This document contains no calculations or measurements, only machine-learned estimates of what each named method would give. Some random noise has been added.

This section concerns the B_Si substitutional defect immediately neighbouring the Zn_Si substitutional defect in silicon (remark: all defects neutral), whose pair binding energy in ML-estimated HSE06 is 0.3 eV.
Note that the ML-estimated HSE06 neutral-pair binding energy (positive when the pair is more stable than its separate neutral parts) for a complex of interstitial Al and Cr on the Si sublattice at nearest-neighbour separation in Si is 3.7 eV.
ML-estimated HSE06 puts the neutral-state binding energy for a pair of adjacent defects in SiGe (F-43m) comprising substitutional Bi on the Si site and substitutional Hf on the Ge site at 1.26 eV.
The predicted sequential binding energy (energy with which the preformed neutral cluster holds one further neutral interstitial) for the complex formed when interstitial Na joins the vacancy-dopant cluster Te4V in germanium, using ML-estimated HSE06, is 0.54 eV.
System: the nearest-neighbour configuration of the Zr interstitial and Na at an interstitial site in SiGe, ordered as zinc blende (the real alloy is random); functional: ML-estimated HSE06; pair binding strength (energy by which the neutral pair lies below its separate neutral constituents): 0.6 eV.
Here the incremental binding energy (separate cluster and interstitial minus the combined complex, all neutral) for Si (Fd-3m) containing a single Hf interstitial attached to the dopant-decorated vacancy Be4V is given by ML-estimated HSE06 as 2.3 eV.
Question: For Al at a site normally held by Si adjacent to a single Ti interstitial in silicon, what is the binding energy (energy released when two neutral defects form a neutral pair) in ML-estimated HSE06? Answer: 1.7 eV.
The table lists the ML-estimated HSE06 pairwise binding energy for the nearest-neighbour pair of the Pt_i defect and substitutional C on the Ge site in germanium (remark: all defects neutral) as 0.3 eV.
The entry for a complex of one vacancy and four Be on adjoining lattice sites in Ge with a single C interstitial attached records the ML-estimated HSE06 trapping energy (energy released when the neutral cluster binds one more neutral interstitial) as about 3.6 eV.
Evaluating the neutral complex binding energy for SiGe, ordered as zinc blende (the real alloy is random) with a single S atom replacing Ge sitting right next to a single Fe interstitial with ML-estimated HSE06 gives 1.4 eV.
